Estimates for ideal, clean interfaces

crystal & theory & remark & work of separation [J/m²] \\
\hline
film of MgSe(100) on CuScO2(11-20) & ML-estimated r2SCAN+rVV10 & - & 0.94 \\
Ce(001) deposited on Li2O(111) & ML-estimated r2SCAN+rVV10 & this method failed a lab check: a work of adhesion's change between two substrates & 0.7 \\
film of Ni2In3(0001) on CuPN2(100) & ML-estimated r2SCAN+rVV10 & this method failed a lab check: work of separation & 2.82 \\
film of Zr5Te4(110) on Ca(110) & ML-estimated r2SCAN+rVV10 & - & 1.06 \\